Machine-learning estimates, not calculations

tungsten(IV) selenide in No. 194, Pd(i) diffusion, bulk 2H, +2 charge state by ML-r2SCAN meta-GGA → migration barrier 1.2 eV